Estimated by a model fitted to DFT

Compound, System, Functional, Long-range migration barrier [eV]
Ge, "Ge-site Fe with an adjacent Ge vacancy, q = 0, diamond-cubic", estimated r2SCAN, 1.02